Learned estimates of DFT results for materials that may not exist:

Formula & Theory & Interface dipole potential [eV] \\
\hline
cubic spinel zinc thioaluminate (100)/hafnium oxide (001) (Pbca), lattice match 2 & ML-r2SCAN+rVV10 & 0.75 \\